Surrogate-model predictions

According to ML-predicted HSE06, Mg substituting for Si in the first coordination shell of the N interstitial in 4H-SiC (remark: shallow levels aren't counted) has a transition level below conduction band (-1/-2) of 0.71 eV.

At the ML-HSE06 level, interstitial C next to interstitial F in baddeleyite-type HfO2 shows a complex binding energy for total charge +1 of 1.48 eV.